silver niobate/lead titanate heterojunction grown on LaAl0.75Ga0.25O3(001) by an ML model of a dielectric-dependent hybrid + SOC (remark: this method failed a lab check) → ΔE_v (AgNbO3 relative to PbTiO3) -0.20 eV
CuTi4S8 [R-3m] by ML-DFT (r2SCAN) → bulk modulus B 56 GPa
In0.125Al0.5625Ga0.3125Sb/In0.6875Ga0.3125As0.4375Sb0.5625 heterojunction grown on GaSb(110) by ML-HSE06 + SOC (remark: this method failed a lab check) → ΔE_v (In0.125Al0.5625Ga0.3125Sb relative to In0.6875Ga0.3125As0.4375Sb0.5625) -0.03 eV
c-BN(001) covered by Hf2Cu by ML-r²SCAN with HSE06 band edges (remark: this method failed a lab check) → n-SBH 2.98 eV